Calculated results with some random noise added

[approximate HSE06] monoclinic HfO2, substitutional fluorine on the oxygen sublattice paired with lutetium at a hafnium site: E(+1/0) − E_VBM = 0.3 eV